Machine-learning estimates, not calculations

When I4/mcm Zr<sub>2</sub>Ni(101)/P4/mbm Nb<sub>3</sub>B<sub>2</sub>(100) is calculated with estimated r²SCAN+rVV10, the work of separation is 4.43 J/m².
When Fm-3m Pd(100)/Pbcm PbO(100) is calculated with estimated r²SCAN+rVV10 (remark: this method failed a lab check: work of separation), the work of separation is 1.36 J/m².
We ran estimated r²SCAN+rVV10 on Fd-3m LaPt<sub>2</sub>(110)/Pm-3m KTaO<sub>3</sub>(110) (remark: this method failed a lab check: work of separation) and found that its work of separation is 1.63 J/m².
When I4/mmm NbGa3(112) on Cmc21 MoP2(010) is calculated with estimated r²SCAN+rVV10, the work of separation is 1.87 J/m².
When Pm-3m TiRu(110) on I4/m Ti5Se4(100) is calculated with estimated r²SCAN+rVV10, the work of separation is 1.91 J/m².
We ran estimated r²SCAN+rVV10 on P4/mmm CuAu(001)/Pnma PbBi<sub>2</sub>S<sub>4</sub>(001) (remark: this method failed a lab check: work of separation) and found that its work of separation is 1.81 J/m².
We ran estimated r²SCAN+rVV10 on P63/m Nb3Se4(11-20) on F-43m BAs(111)B (remark: this method failed a lab check: work of separation) and found that its work of separation is 0.82 J/m².
We ran estimated r²SCAN+rVV10 on P63/mmc Ta2GaC(0001) on P63/mcm Nb5N6(0001) and found that its work of separation is 2.51 J/m².
We ran estimated r²SCAN+rVV10 on P63/mmc Co(0001) on Fddd RuGa2(001) (remark: this method failed a lab check: work of separation) and found that its work of separation is 3.66 J/m².
We ran estimated r²SCAN+rVV10 on P2<sub>1</sub>/c MoO<sub>2</sub>(100)/Fddd Ag<sub>2</sub>SO<sub>4</sub>(001) (remark: this method failed a lab check: work of separation) and found that its work of separation is 1.85 J/m².
We ran estimated r²SCAN+rVV10 on Fm-3m Al(100)/Pm-3m YbIn(111) and found that its work of separation is 2.02 J/m².
We ran estimated r²SCAN+rVV10 on Fm-3m Al(110) on I4/m Ti5Se4(110) and found that its work of separation is 0.92 J/m².